Formula & Symmetry & System & Method & Remark & Result \\
\hline
H$_{2}$Pb$_{2}$BrClF$_{4}$ & P1 & - & ML-r²SCAN0 & without LO-TO splitting & highest Γ-point phonon frequency 3088 cm-1 \\
MgO₆Ra₂U & Fm-3m & neutral Ra vacancy, radium-rich environment & ML-r2SCAN & - & formation energy 9.24 eV \\
Ag3ReSe4(SeH)2 & P21/m & - & ML-r2SCAN & - & enthalpy of formation -0.11 eV atom⁻¹ \\
In(101)–BaO-terminated BaSnO$_{3}$(001) (cubic perovskite type) interface & - & - & ML-r²SCAN+rVV10 with HSE06 band edges & - & barrier height Φ$_{Bn}$ -0.46 eV \\
HfRh8Sb2 & Immm & - & ML-r2SCAN & - & modulus of rigidity 82 GPa \\
Sr$_{0.5}$Pb$_{0.5}$Hf$_{0.75}$Sn$_{0.25}$O$_{3}$/Sr$_{0.5}$Pb$_{0.5}$TiO$_{3}$ interface, (001) orientation, at the in-plane lattice constant of SrHfO$_{3}$ & - & - & an ML model of a dielectric-dependent hybrid + SOC & this method failed a lab check & valence band offset E$_{v}$(first layer) − E$_{v}$(second layer) -0.24 eV \\
glassy Fe–Zr–Mo–B (47 at.% Fe, 13 at.% Zr, 4 at.% Mo and 36 at.% B) & - & - & ML-r2SCAN & a learned potential made the glass & ΔE$_{form}$ -0.13 eV atom⁻¹ \\
Fe$_{8}$H$_{13}$PtC & R3m & - & ML-r2SCAN & - & ρ(300 K) 62 μΩ·cm \\
Sc(0001) on CdF2(110) (fluorite structure) & - & - & ML-r²SCAN+rVV10 & this method failed a lab check & work of separation W$_{sep}$ 4.00 J/m² \\
LaMgTiN$_{3}$ & Pnma & neutral nitrogen vacancy, N-rich & ML-r2SCAN & - & formation energy 3.16 eV \\
La–Hf–Te glass (35 at.% La, 8 at.% Hf and 57 at.% Te) & - & - & ML-r²SCAN+rVV10 & a learned potential made the glass & mass density 6.48 g/cm3 \\
ZnAl$_{2}$GeN$_{4}$ & I$\bar{4}$2m & niobium dopant on a zinc site & ML-r²SCAN with HSE06 band edges & further charges may be stable & (1+/0) donor level above the valence band 3.68 eV \\